At the ML-DFT-r2SCAN level, AlMo4Se8 in F-43m shows a valence-band hole effective mass of 5 m0. At the ML-DFT-r2SCAN level, Zr4ScMnNiRh in Cmmm shows a plasma frequency ωp of 3.3 eV. At the ML-DFT-r2SCAN level, Ni2RuAl3 in P4/mmm shows a plasma frequency ωp of 5.0 eV. At the ML-r²SCAN with hybrid band edges level, the GaN–Ti0.9Au0.1O1.19N0.51 interface (remark: a learned potential made the glass; this method failed a lab check) shows a conduction band discontinuity (Ti0.9Au0.1O1.19N0.51 relative to GaN) of 0.1 eV.